Estimates, from a fitted model

For each compound: ML-estimated lattice thermal conductivity κ_L [W/(m K)]; ML-estimated melting point [K]; ML-estimated volume per atom [Å³/atom]; ML-estimated coefficient of thermal expansion [10⁻⁶/K]; ML-estimated highest phonon frequency [wavenumbers]
RuGe₀.₀₆Sb₂Te₀.₉₄ is 1.51, 1222, 24.1, 11.0, 230
BiSiTa is 8.3, 1613, 19.72, 9.7, 410
Ba3In2As3P is 1.12, 1424, 30.8, 12.7, 270
SiBiSe3 [R-3] is 1.29, 1009, 26.9, 13.3, 540
CoSi₀.₉₈Ge₀.₀₂ is 9.1, 1652, 11.04, 10.4, 430
Mg3Sb1.5Bi0.4165Cu0.0735Te0.01 is 0.79, 1184, 26.0, 20.7, 260
ErFeAs2S2 is 3.64, 1488, 18.35, 12.4, 350
VK₂NaO₄ is 0.94, 1156, 16.27, 26.6, 870
Ga₂AsPt₅ is 1.41, 1244, 15.30, 11.5, 250
AuMgLiSr₂ is 1.56, 883, 29.1, 22.2, 280
CuIn₀.₈₂Al₀.₁₈Te₂ is 3.64, 1072, 29.1, 9.2, 280
CsSb2Te is 0.52, 842, 40.9, 27.4, 180
Ce₀.₀₈₉La₀.₈₀₁Fe₄Sb₁₂.₀₂ is 1.44, 1226, 22.4, 13.0, 250
SiSb₂Tb is 3.16, 1262, 25.1, 12.5, 310
ErMn₃B is 10.4, 1585, 13.64, 11.9, 550
ZrCo₀.₉₄Ir₀.₀₆Sb is 11.3, 1946, 18.58, 8.3, 250
V₀.₈₆SbIr₀.₀₁Rh₀.₉₉ is 4.71, 1434, 18.26, 9.9, 260
Ba₁.₄Zn₀.₆Mn₂P₃ is 3.78, 1631, 21.4, 14.4, 340
P₃Ru is 25.7, 1697, 15.21, 6.2, 510
Hf₂KSe₆ is 1.55, 1370, 27.5, 17.4, 240
Ba₀.₈Sr₀.₂Co₃Pt is 3.02, 1355, 17.06, 12.6, 260
Ge0.8Mo0.2AsS is 3.84, 966, 22.6, 11.1, 430
Li2CeAs2 is 3.09, 1468, 21.0, 16.9, 350
Ga₀.₂Cu₂Sb₀.₈Se₃ is 1.80, 886, 23.0, 9.5, 240